According to ML-r2SCAN with HSE06 band edges, the TiNi3/InAlP2(001) interface (remark: this method failed a lab check) has an electron barrier of 1.07 eV.
At the ML-r2SCAN with HSE06 band edges level, the Li/CdZnTe2(110) interface (remark: this method failed a lab check) shows an electron barrier of -0.31 eV.
According to ML-r2SCAN with HSE06 band edges, the Hf4CuSi4/GaAs(100) interface (remark: this method failed a lab check) has an electron barrier of 0.56 eV.
According to ML-r2SCAN with HSE06 band edges, the Y5Sn3/Si(100) interface, with interfacial Pt (remark: this method failed a lab check) has an electron barrier of 0.23 eV.
According to ML-r2SCAN with HSE06 band edges, the Ti2Cu3/4H-SiC(000-1) interface (remark: this method failed a lab check) has an electron barrier of 1.17 eV.
At the ML-r2SCAN with HSE06 band edges level, the CrP2/Ge(100) interface (remark: this method failed a lab check) shows an electron barrier of 0.58 eV.
At the ML-r2SCAN with HSE06 band edges level, the Mg3La/4H-SiC(0001) interface (remark: this method failed a lab check) shows an electron barrier of 1.09 eV.
According to ML-r2SCAN with HSE06 band edges, the Ni5Ga3/BeTe(001) interface (remark: this method failed a lab check) has an electron barrier of 1.90 eV.